# Machine-learning estimates for real and hypothetical materials (not first-principles results)

- Li18Zn2Sn9O29 (space group P1): ML-DFT-r2SCAN G 59 GPa
- amorphous Te-Sn-W (23 at.% Sn and 13 at.% W, balance Te): ML-r2SCAN+rVV10 (remark: a learned potential made the glass) Young's modulus 26 GPa
- CuTh3GeS7 (space group P63, No. 173), absolute temperature 300 K: ML-DFT-r2SCAN phonon thermal conductivity of the isotopically pure crystal 2.2 W m⁻¹ K⁻¹
- (0001) SnSeO surface (space group P-3c1, No. 165), from the bulk band edges: ML-r2SCAN+rVV10 VBM depth below vacuum 6.5 eV